# Machine-learning estimates for known or invented materials

We ran ML-r2SCAN on GdCuSi (space group P63/mmc) and found that its longitudinal sound speed is 4.90 km/s. When Al₃CrSn₂Y₃ (space group P-62m, no. 189) is calculated with ML-r2SCAN, the longitudinal sound speed is 5.34 km/s. When YNiGa3 (space group I4mm) is calculated with ML-r2SCAN, the longitudinal sound speed is 4.85 km/s. When Co₄Ge₄Mg₂Pr₉ (space group P4mm, no. 99) is calculated with ML-r2SCAN, the longitudinal sound speed is 3.79 km/s. When Cl₄K₆O (space group R-3c, no. 167) is calculated with ML-r2SCAN+rVV10, the longitudinal sound speed is 4.07 km/s. We ran ML-r2SCAN on BaCuMnZn (space group F-43m, no. 216) and found that its longitudinal sound speed is 3.37 km/s. When CdNp (space group Fd-3m, no. 227) is calculated with ML-r2SCAN, the longitudinal sound speed is 3.01 km/s. When AlCoMnPd (space group F-43m, no. 216) is calculated with ML-r2SCAN, the longitudinal sound speed is 5.96 km/s. When Sn5N7 (space group C2/m) is calculated with ML-r2SCAN+rVV10, the longitudinal sound speed is 6.47 km/s. When Mn2Pd5Cu (space group I4/mmm) is calculated with ML-r2SCAN, the longitudinal sound speed is 4.85 km/s. When MgNi₂Sc₂ (space group Immm, no. 71) is calculated with ML-r2SCAN, the longitudinal sound speed is 5.44 km/s. We ran ML-r2SCAN on Mn2C (space group Pnnm) and found that its longitudinal sound speed is 6.42 km/s. When Sc6YRu5 (space group Immm) is calculated with ML-r2SCAN, the longitudinal sound speed is 5.17 km/s. When B₁₅Ca₈Ge₅Os₁₂ (space group P422, no. 89) is calculated with ML-r2SCAN, the longitudinal sound speed is 5.46 km/s. When BNi₃Tb (space group P4mm, no. 99) is calculated with ML-r2SCAN, the longitudinal sound speed is 5.27 km/s. When NbPd₇ (space group I4/mmm, no. 139) is calculated with ML-r2SCAN, the longitudinal sound speed is 5.09 km/s. When BaMnPtZn₂ (space group I-4m2, no. 119) is calculated with ML-r2SCAN, the longitudinal sound speed is 3.30 km/s. We ran ML-r2SCAN on HfK₂S₄SeZn₂ (space group C2/c, no. 15) and found that its longitudinal sound speed is 3.92 km/s. When Ga₂Ge₄Zr₃ (space group P2₁3, no. 198) is calculated with ML-r2SCAN, the longitudinal sound speed is 5.44 km/s. When Ba₂FeO₉V₂Zr (space group P2₁/c, no. 14) is calculated with ML-r2SCAN+U, the longitudinal sound speed is 6.32 km/s. When GeIrTe (space group P2₁/c, no. 14) is calculated with ML-r2SCAN, the longitudinal sound speed is 4.87 km/s. We ran ML-r2SCAN on AlNb₅Sb₃ (space group P6₃/mcm, no. 193) and found that its longitudinal sound speed is 5.55 km/s. We ran ML-r2SCAN on CsHoO₂ (space group Fmm2, no. 42) and found that its longitudinal sound speed is 3.98 km/s. When Ag₆Al₂La (space group P4/mmm, no. 123) is calculated with ML-r2SCAN, the longitudinal sound speed is 3.95 km/s. We ran ML-r2SCAN on F₂Fe₂O₅Sr₃ (space group I4/mmm, no. 139) and found that its longitudinal sound speed is 6.15 km/s. We ran ML-r2SCAN on Bi₂SnZr₆ (space group P-62m, no. 189) and found that its longitudinal sound speed is 4.47 km/s. We ran ML-r2SCAN on SnTaW₂ (space group F-43m, no. 216) and found that its longitudinal sound speed is 4.64 km/s. When InNi₉Sr₂ (space group P4/mmm, no. 123) is calculated with ML-r2SCAN, the longitudinal sound speed is 4.76 km/s. When Sc₂Sr₃Ti (space group Cmmm, no. 65) is calculated with ML-r2SCAN, the longitudinal sound speed is 3.62 km/s. When SrCu3Ni4O12 (space group Im-3) is calculated with ML-r2SCAN+U, the longitudinal sound speed is 7.18 km/s. When PtSi₂Sr (space group Cmcm, no. 63) is calculated with ML-r2SCAN, the longitudinal sound speed is 4.78 km/s. When SrSn7 (space group Fm-3m) is calculated with ML-r2SCAN, the longitudinal sound speed is 3.29 km/s.